According to ML-HSE06, on the structure from r²SCAN+U, SrMnSiO5 (C2/c) has an optical permittivity ε_opt of 4.46.
At the ML-r²SCAN and PBEsol+U level, LaHSe (P63/mmc) shows an optical permittivity ε_opt of 7.72.
According to ML-r2SCAN, Ga3Si7Ge5P11 (P4_2/n) has a r2SCAN-calculated ε_inf of 11.7.
According to ML-r2SCAN, TiGeO4 (I-4) has an optical permittivity ε_opt of 2.68.
At the ML-HSE06 level, NaLaTiO4 (P4/nmm) shows an optical permittivity ε_opt of 3.93.
According to ML-r²SCANh, layered perovskite Pr2Ti2O7 has an optical permittivity ε_opt of 4.93.
According to ML-HSE06, TiFeRuGe (F-43m) has an optical permittivity ε_opt of 22.4.
According to ML-HSE06, Al7InP4N4 (Aem2) has an optical permittivity ε_opt of 6.18.